Values estimated by a neural network for real and hypothetical materials (not first-principles results).

## a-Si-Mg-Sc-Ti-O-N (cation ratio Si:Mg:Sc:Ti = 52:26:15:7, N/(N+O) = 0.28)
ML-DFT-HSE06 results
remark: a learned potential made the glass
predicted Eg (with band tails): 3.7 eV

## Mg5PtZn4 (P4/mmm, No. 123)
ML-DFT-r2SCAN results
ħω_p (r²SCAN): 7.3 eV

## Ca–Zr metallic glass (51 at.% Ca and 49 at.% Zr)
ML-DFT-r2SCAN results
remark: a learned potential made the glass; the modulus is about 15% above a fully relaxed glass's
Young's modulus: 28 GPa

## MgPdZn (Imma), (011) surface
ML-DFT-r2SCAN results
work function φ: 3.7 eV

## Ca3As6O6N8 (P-3, No. 147)
ML-DFT-r2SCAN results
static dielectric constant κ: 20

## Hf3V2Al (Cmmm)
ML-DFT-r2SCAN results
predicted E_gap: 0.0 eV

## La2PtZn2 (C2/m, No. 12)
ML-r2SCAN, quasi-harmonic to first order results
mean linear thermal expansion coefficient at 300 K from r2SCAN: 13 ppm/K

## Sr2Co2OTe2F2 (I4/mmm, No. 139), (101) surface plane, from the bulk band edges
ML-DFT-HSE06 results
IP: 4.5 eV